Machine-learning estimates, not calculations

α-Al2O3, Lu at a site normally held by Al adjacent to the La_Al substitutional defect | ML-predicted HSE06 (remark: shallow levels aren't counted) | location of ε(0/-1) above the valence band edge 7.93 eV
wurtzite GaN, F replacing a N atom beside C on the Ga site | ML-predicted HSE06 (remark: shallow levels aren't counted) | transition level above valence band (+3/+1) 1.98 eV
monoclinic ZrO2 (P21/c), cadmium at a zirconium site paired with chlorine on the oxygen site | estimated HSE06 (remark: shallow levels aren't counted) | position of the +1/-1 level above the VBM 1.12 eV
β-Si3N4, lanthanum atom occupying a silicon site next to a nitrogen vacancy | surrogate HSE06 (remark: shallow levels aren't counted) | (0/-1) level measured from the valence band maximum 3.46 eV
InGaZnO4 (P2/m), vacancy of In next to a vacancy of In, an ordered alloy | ML-estimated HSE06 (remark: shallow levels aren't counted) | -1/-2 level relative to the VBM 1.44 eV
Ge-I, nearest-neighbour pair of the Mn interstitial and the Ga-on-Ge substitution | ML-predicted HSE06 (remark: shallow levels aren't counted) | +1/0 level, VBM-referenced 0.55 eV
HfO2 (Pca21), nearest-neighbor pair of a H atom at an interstitial site and a Be atom occupying a Hf site | ML-estimated HSE06 (remark: shallow levels aren't counted) | +2/+1 level relative to the VBM 0.62 eV
hexagonal La2O3, complex of a Ge_La substitution and a Na atom at an interstitial site | surrogate HSE06 (remark: shallow levels aren't counted) | transition level above valence band (+2/0) 3.31 eV